# Machine-learning estimates (not calculations)

When glassy silicon yttrium aluminum oxynitride (Y/(Si+Y+Al) = 0.06, Al/(Si+Y+Al) = 0.03, N/(N+O) = 0.14) is calculated with ML-r2SCAN (remark: a learned potential made the glass), the estimated gap with tail states is 3.95 eV.
When amorphous Mg46As35Al19 oxide is calculated with ML-HSE06 (remark: a learned potential made the glass), the estimated gap with tail states is 4.72 eV.
We ran ML-HSE06 on glassy Sc0.44Si0.31Al0.25O1.66 (remark: a learned potential made the glass) and found that its estimated gap with tail states is 5.48 eV.
We ran ML-r2SCAN on glassy Si0.5Al0.19Ti0.18Sc0.13O1.84 (remark: a learned potential made the glass) and found that its estimated gap with tail states is 3.25 eV.
We ran ML-HSE06 on glassy silicon yttrium aluminum oxynitride (Y/(Si+Y+Al) = 0.34, Al/(Si+Y+Al) = 0.12, N/(N+O) = 0.12) (remark: a learned potential made the glass) and found that its estimated gap with tail states is 4.93 eV.
We ran ML-HSE06 on glassy Ge0.14Te0.71Se0.15 (remark: a learned potential made the glass) and found that its estimated bandgap energy with band tails omitted is 1.34 eV.
We ran ML-HSE06 on glassy Ti0.43Si0.22Y0.19Ta0.16O1.98 (remark: a learned potential made the glass) and found that its estimated gap with tail states is 4.37 eV.
When glassy Ge0.19As0.19S0.62 is calculated with ML-HSE06 (remark: a learned potential made the glass), the estimated bandgap energy with band tails omitted is 2.93 eV.
We ran ML-HSE06 on amorphous Si59Sc35La6 oxide (remark: a learned potential made the glass) and found that its estimated gap with tail states is 5.65 eV.
When glassy aluminum silicon oxynitride (Si/(Al+Si) = 0.49, N/(N+O) = 0.37) is calculated with ML-HSE06 (remark: a learned potential made the glass), the estimated gap with tail states is 4.33 eV.
We ran ML-HSE06 on glassy Si0.24Sb0.13S0.63 (remark: a learned potential made the glass) and found that its estimated bandgap energy with band tails omitted is 3.07 eV.
We ran ML-r²SCAN+D3 on glassy Ge0.14Sb0.12S0.74 (remark: a learned potential made the glass) and found that its estimated bandgap energy with band tails omitted is 2.04 eV.
We ran ML-r²SCAN+D3 on glassy Si0.14Se0.45S0.41 (remark: a learned potential made the glass) and found that its estimated bandgap energy with band tails omitted is 2.10 eV.
We ran ML-r2SCAN on amorphous Si52Al48 oxynitride with 14% N (remark: a learned potential made the glass) and found that its estimated gap with tail states is 3.79 eV.
We ran ML-r2SCAN on glassy Si0.83Y0.17O1.92 (remark: a learned potential made the glass) and found that its estimated gap with tail states is 4.86 eV.
When amorphous Sb91Mg7Sc2 oxide is calculated with ML-HSE06 (remark: a learned potential made the glass), the estimated gap with tail states is 3.45 eV.